# Machine-learning estimates

formula & symmetry & case & functional & remark & result \\
\hline
1L BiOI/Pd(111) & - & - & ML-r²SCAN+rVV10 with HSE06 band edges & this method failed a lab check & n-type barrier height -0.24 eV \\
non-crystalline Te$_{83}$As$_{11}$Ga$_6$ & - & - & an ML model of a learned potential & - & density 5.65 g/cm^3 \\
CaRuSb2Te6 & Pm & - & ML-r²SCAN & - & bulk modulus B$_0$ 29.3 GPa \\
N$_{14}$H$_{15}$FO$_3$S & #2 & - & ML-r²SCAN+rVV10 & - & electron effective mass 9.0 m_0 \\
Sn7LaPb8 & C2/c & - & ML-r²SCAN+rVV10 & - & predicted VBM–CBM gap 0.00 eV \\
Au$_2$Si$_2$Bi & #139 & - & ML-r²SCAN & - & plasma frequency 6.19 eV \\
Pd$_5$Ga$_4$O$_{16}$ & #148 & - & ML-r²SCAN & - & electron effective mass 2.53 m_0 \\
non-crystalline Ge$_{49}$S$_{39}$Te$_{12}$ & - & - & ML-r²SCAN+D3 & a learned potential made the glass & energy of formation (E$_{form}$) -0.11 eV/atom \\
tetragonal zinc orthotitanate & - & Ti and Zn on each other's sites, charge: 0 & ML-r²SCAN & - & defect formation energy E$_{form}$ of a closely spaced antisite pair 0.46 eV \\
non-crystalline Te$_{41}$As$_{40}$Ga$_{11}$Si$_8$ & - & - & ML-r²SCAN+D3 & a learned potential made the glass & energy of formation (E$_{form}$) 0.00 eV/atom \\
Fe5Ga4 & Imm2 & - & ML-r²SCAN & - & predicted VBM–CBM gap 0.00 eV \\
Co$_8$P$_3$Ir$_4$Pd$_{12}$ & #139 & - & ML-r²SCAN & - & bulk modulus B$_0$ 207 GPa \\
amorphous P0.8Si0.2O1.46N0.63 on Si & - & - & ML-r²SCAN with hybrid band edges & a learned potential made the glass; this method failed a lab check & ΔE$_c$ (insulator relative to the semiconductor) 3.44 eV \\
non-crystalline SnO$_2$-Ga$_2$O$_3$-WO$_3$ (molar ratio 84.5:7:8.6) & - & - & ML-r²SCAN & a learned potential made the glass & zero-frequency dielectric constant 14.4 \\
RaSr$_3$Ti$_4$O$_{12}$ & #107 & $\mathrm{O_{i}}$ & an ML model of the study of a defect (r²SCAN, against HSE06's band edges) & further charges may be stable & defect formation enthalpy at mid-gap E$_F$ under the growth conditions most favourable to the defect 2.60 eV \\
bilayer of GeSb$_2$Te$_4$ & - & - & ML-r²SCAN+rVV10 & this method failed a lab check & interfacial work of separation 0.328 J/m^2 \\
YLuO$_3$/Sr$_{0.5}$Pb$_{0.5}$TiO$_3$ interface, coherently strained to (001)-oriented KNbO$_3$ & - & - & an ML model of a dielectric-dependent hybrid + SOC & this method failed a lab check & CBM of the second layer relative to the first layer -3.14 eV \\
Rh$_3$Se$_8$ on top of Si(111) & - & - & ML-r²SCAN with HSE06 band edges & this method failed a lab check & n-type barrier height 0.35 eV \\
AsTeCl & #160 & - & ML-HSE06+D3 & without LO-TO splitting & highest phonon wavenumber at q = 0 (without LO–TO splitting) 259 cm⁻¹ \\
Ga15NbIn4 & P-4 & - & ML-r²SCAN & - & predicted VBM–CBM gap 0.00 eV \\
BaSc$_2$S$_3$ & #164 & - & ML-r²SCAN & - & plasma frequency 3.71 eV \\
amorphous SiO$_2$/HfO$_2$ with a mixed-oxide dipole layer (50% Gd, 50% U) & - & - & ML-r²SCAN & a learned potential made the glass; this method failed a lab check; the HfO2 is largely crystalline & shift in threshold voltage -0.226 V \\
hexagonal AgTe$_2$W & P6$_3$/mmc & neutral V$_\text{Te}$ center, Te-rich & ML-r²SCAN & - & E$_{form}$ 2.23 eV \\
La$_4$CoSnBi & #63 & (130)-oriented surface & ML-r²SCAN & - & H adsorption energy (r2SCAN) -0.98 eV \\